Estimates for ideal, clean interfaces

HfRu (110) [Pm-3m] covered by Y3Ge5 (001) [Fdd2] / ML-predicted r²SCAN+rVV10 / work of separation 2.91 J/m²
interface between Ni (111) and RuB2 (110) / ML-predicted r²SCAN+rVV10 (remark: this method has passed no lab check, and failed one on pairs that react) / work of separation 4.35 J/m²
Pm-3m TiIr3(100) on Cmc21 Ca3Ti2O7(100) / ML-predicted r²SCAN+rVV10 (remark: this method failed a lab check: work of separation) / work of separation 2.28 J/m²
LaRh2 (100) [Fd-3m] covered by ScB2 (11-20) [P6/mmm] / ML-predicted r²SCAN+rVV10 / work of separation 3.95 J/m²
PtAs2 (110) [Pa-3] covered by YZn (110) [Pm-3m] / ML-predicted r²SCAN+rVV10 (remark: this method failed a lab check: work of separation) / work of separation 2.94 J/m²
Pm-3m YPd3(110) on I41/amd Mo2N(100) / ML-predicted r²SCAN+rVV10 / work of separation 3.07 J/m²
Sr2Ge (100) [Pnma] covered by MoO2 (100) [P42/mnm] / ML-predicted r²SCAN+rVV10 (remark: this method failed a lab check: work of separation) / work of separation 1.48 J/m²
I4/mmm TiH2(101) on Pnma YScO3(110) / ML-predicted r²SCAN+rVV10 (remark: this method failed a lab check: work of separation) / work of separation 1.35 J/m²
NbFeSb (110) [F-43m] covered by RuAl (110) [Pm-3m] / ML-predicted r²SCAN+rVV10 (remark: this method failed a lab check: work of separation) / work of separation 4.47 J/m²
La2BiO2 (103) [I4/mmm] covered by HfH2 (101) [I4/mmm] / ML-predicted r²SCAN+rVV10 / work of separation 1.29 J/m²
OsP2 (010) [Pnnm] covered by ZnCr2O4 (100) [Fd-3m] / ML-predicted r²SCAN+rVV10 / work of separation 1.98 J/m²
P-1 Te3SeO8(001) on F-43m GaN(100) / ML-predicted r²SCAN+rVV10 / work of separation 0.95 J/m²
RbLaS2 (10-11) [R-3m] covered by ZnSe (110) [F-43m] / ML-predicted r²SCAN+rVV10 / work of separation 0.34 J/m²
Al4CO4 (110) [Cmc21] covered by FeSn (0001) [P6/mmm] / ML-predicted r²SCAN+rVV10 (remark: this method failed a lab check: work of separation) / work of separation 0.89 J/m²
PbBr2 (100) [Pnma] covered by ZrTe2 (0001) [P-3m1] / ML-predicted r²SCAN+rVV10 (remark: this method failed a lab check: work of separation) / work of separation 0.15 J/m²
Ti2O (0001) [P-3m1] covered by Cu2SnTe3 (101) [Imm2] / ML-predicted r²SCAN+rVV10 / work of separation 2.96 J/m²
I4/mmm ZrAl3(101) on I-42d AgAlSe2(101) / ML-predicted r²SCAN+rVV10 (remark: this method failed a lab check: work of separation) / work of separation 1.59 J/m²
NaLuS2 (10-14) [R-3m] covered by Ti5Al2C3 (0001) [R-3m] / ML-predicted r²SCAN+rVV10 (remark: this method failed a lab check: work of separation) / work of separation 1.62 J/m²
BaMg2P2 (0001) [P-3m1] covered by Y2BiO2 (103) [I4/mmm] / ML-predicted r²SCAN+rVV10 (remark: this method failed a lab check: work of separation) / work of separation 1.03 J/m²
Zr (0001) [P63/mmc] covered by MgPd (100) [Pm-3m] / ML-predicted r²SCAN+rVV10 / work of separation 3.81 J/m²
Bi2Ru2O7 (111) [Fd-3m] covered by Co (100) [Fm-3m] / ML-predicted r²SCAN+rVV10 / work of separation 2.49 J/m²
InSb (110) [F-43m] covered by NiSb (0001) [P63/mmc] / ML-predicted r²SCAN+rVV10 (remark: this method failed a lab check: work of separation) / work of separation 1.85 J/m²
Fm-3m HfC(100) on R-3c Ga2O3(01-12) / ML-predicted r²SCAN+rVV10 (remark: this method failed a lab check: work of separation) / work of separation 1.37 J/m²
B6As (10-11) [R-3m] covered by AlInAs2 (100) [P-4m2] [zincblende (110)] / ML-predicted r²SCAN+rVV10 / work of separation 2.04 J/m²